Ir3Ge2 [P-3m1], Ir and Ge on each other's sites, charge: 0 / ML-r²SCAN / antisite pair formation energy (nearby sites) 2.91 eV
ZnSn₄ [Ccce], Zn–Sn antisite pair, charge: 0 / ML-r²SCAN / antisite pair formation energy (nearby sites) 0.36 eV
Y4AlPd5Se4 [C2/m], Al and Se on each other's sites, charge: 0 / ML-r²SCAN / antisite pair formation energy (nearby sites) 2.14 eV
SrCaInCu2 [P4/mmm], Sr and In on each other's sites, charge: 0 / ML-r²SCAN / antisite pair formation energy (nearby sites) 1.39 eV